Predictions of a model fitted to DFT for real and hypothetical materials (not first-principles results)

With ML-r²SCAN, we obtain for Rb2Cd5Te2Pb2Se7 (I-42d) a r2SCAN high-frequency relative permittivity of 7.20.

Calculations on tetragonal lanthanum indate (I4/mcm, no. 140) with ML-r²SCAN yield a high-frequency dielectric constant of 4.58.

With ML-r²SCAN, we obtain for tetragonal Pb<sub>3</sub>GeTe<sub>4</sub> (P4/mmm, no. 123) a r2SCAN high-frequency relative permittivity of 27.2.

With ML-r²SCAN, we obtain for monoclinic Sr<sub>4</sub>Be<sub>3</sub>In<sub>2</sub>Ge<sub>4</sub>O<sub>18</sub> (P2<sub>1</sub>/c, no. 14) a r2SCAN high-frequency relative permittivity of 3.23.

Calculations on TlVO3 (P21/c) with ML-HSE yield a high-frequency dielectric constant of 4.10.

With ML-HSE, we obtain for tetragonal ScGeTaO<sub>6</sub> (P4<sub>2</sub>nm, no. 102) a high-frequency dielectric constant of 4.34.

Calculations on orthorhombic Sr<sub>4</sub>Sn<sub>3</sub>O<sub>10</sub> (Cmce, no. 64) with ML-r²SCAN yield a r2SCAN high-frequency relative permittivity of 3.68.

With ML-r²SCAN, we obtain for Sr8Ge3Zr5O24 (P21/c) a high-frequency dielectric constant of 4.04.

Calculations on SnGe3Se4 (R3m) with ML-r²SCAN yield a r2SCAN high-frequency relative permittivity of 19.6.

Calculations on monoclinic Sm<sub>3</sub>FeMo<sub>2</sub>O<sub>12</sub> (C2/c, no. 15) with ML-r2SCAN+U and HSE06 yield a high-frequency dielectric constant of 4.31.

Calculations on K2GdBr5 (Pnma) with ML-HSE yield a high-frequency dielectric constant of 3.10.

Calculations on tetragonal Ba<sub>4</sub>Ni<sub>2</sub>Pd<sub>3</sub>O<sub>12</sub> (I-4m2, no. 119) with ML-r2SCAN+U and HSE06 yield a high-frequency dielectric constant of 5.29.

Calculations on orthorhombic Cu<sub>2</sub>OBr<sub>2</sub> (Fddd, no. 70) with ML-r2SCAN and HSE06 yield a high-frequency dielectric constant of 4.44.

With ML-r²SCAN, we obtain for trigonal SrGaSiB<sub>2</sub>H<sub>6</sub> (P3m1, no. 156) a r2SCAN high-frequency relative permittivity of 4.42.

With ML-HSE, we obtain for Na3TiIn3O8 (P-1) a high-frequency dielectric constant of 3.57.

With ML-HSE, we obtain for HoFe2O4Br (Imm2) a high-frequency dielectric constant of 4.62.

Calculations on orthorhombic BaY<sub>2</sub>S<sub>4</sub> (Pnma, no. 62) with ML-r²SCAN yield a high-frequency dielectric constant of 5.43.

With ML-r²SCAN, we obtain for Cd2Zn3Se3S2 (P21) a high-frequency dielectric constant of 5.98.

Calculations on BiNbO2(SO3)2 (Aem2) with ML-HSE06, on the structure from r2SCAN+rVV10 yield an ion-clamped dielectric constant from the HSE06 hybrid functional of 4.03.

Calculations on hexagonal Al<sub>4</sub>Te<sub>3</sub>S (P6<sub>3</sub>mc, no. 186) with ML-HSE yield a high-frequency dielectric constant of 6.58.

With ML-r2SCAN+U and HSE06, we obtain for tetragonal CrSnF<sub>7</sub> (P4/mbm, no. 127) a high-frequency dielectric constant of 2.28.

With ML-HSE, we obtain for orthorhombic EuSbO<sub>2</sub>Br (Cmcm, no. 63) a high-frequency dielectric constant of 4.31.

With ML-r2SCAN and r2SCAN+rVV10, we obtain for NaB3H8 (Pmn21) a high-frequency dielectric constant of 2.61.

With ML-r2SCAN and r2SCAN+rVV10, we obtain for NaCdSb (Pnma) a high-frequency dielectric constant of 13.8.

Calculations on SiWO4 (Cmmm) with ML-PBEsol+U yield a high-frequency dielectric constant of 5.57.

Calculations on orthorhombic Ba<sub>3</sub>PdBi<sub>2</sub> (Pnma, no. 62) with ML-r²SCAN yield a high-frequency dielectric constant of 12.9.

Calculations on trigonal BaMgVF<sub>6</sub> (P-31c, no. 163) with ML-HSE yield a high-frequency dielectric constant of 2.06.

With ML-HSE, we obtain for tetragonal Ba<sub>4</sub>Au<sub>2</sub>SeO<sub>10</sub> (I4<sub>1</sub>/a, no. 88) a high-frequency dielectric constant of 4.24.

With ML-r²SCAN, we obtain for monoclinic PtPo<sub>7</sub>O<sub>16</sub> (C2, no. 5) a r2SCAN high-frequency relative permittivity of 6.44.

With ML-HSE, we obtain for MgZnSe2 (I-42d) a high-frequency dielectric constant of 5.04.

Calculations on monoclinic Na<sub>5</sub>TaWSe<sub>8</sub> (C2, no. 5) with ML-r²SCAN yield a r2SCAN high-frequency relative permittivity of 5.32.

Calculations on triclinic Ga<sub>24</sub>NbB<sub>7</sub>N<sub>32</sub> (P1, no. 1) with ML-r²SCAN yield a r2SCAN high-frequency relative permittivity of 5.66.